Surrogate-model predictions

According to estimated HSE06, Te on the N site beside C at a N site in wurtzite GaN (remark: shallow levels aren't counted) has a transition level above valence band (+2/+1) of 0.68 eV.